Estimates from a network trained on simulations for materials that may not exist

[ML-DFT-r2SCAN] Nb4V2Ge5 (Ibam): ⟨ω_ph⟩ = 195 cm-1
[ML-r2SCAN+SOC] MgNa₂Po₂ (No. 72): linear spin-splitting coefficient for holes = 0.000 eV Å
[ML-DFT-r2SCAN] Mg₂Zr₂SO₁₂Fe₂ (No. 5): Young modulus = 142 GPa
[ML-DFT-r2SCAN] BaZrP₂O₈ (No. 147): hole effective mass along the c axis = 5 m_0
[ML-DFT-r2SCAN] Nb8Rh23Al (C2/m): optical absorption per unit volume of a small spherical particle in water between 400 and 700 nm = 6.9 μm²/μm³
[ML-DFT-r2SCAN] K₂Ga₄Pt₃Se₆ (potassium gallium platinum selenide) (No. 115), absolute temperature 300 K: lattice thermal conductivity including grain-boundary scattering (100 nm grains) = 0.9 W/(m K)
[ML-DFT-r2SCAN] CaMnGe (calcium manganese germanide) (No. 129): spacing between the uppermost valence band and the next one of like spin = 0.01 eV
[ML-DFT-r2SCAN] K₃Zn₂Ni₃N₃ (potassium zinc nickel nitride) (No. 47): maximum local magnetic moment = 0.5 μ_B
[ML-r2SCAN+rVV10] K₂CsPSe₄ (No. 121): hole effective mass in the ab plane = 2.2 m_0
[ML-DFT-r2SCAN] HfNbIr4Rh4 (Pnma): ρλ figure of merit along the worst transport axis = 17 ×10⁻¹⁶ Ω m²
[ML-r2SCAN+rVV10] HgAsP₂ (No. 8), absolute temperature 300 K: lattice thermal conductivity = 2.7 W/(m K)
[ML-r2SCAN+rVV10 and r2SCAN] SnOCNF (No. 62): intensity of the strongest IR band = 1270 km/mol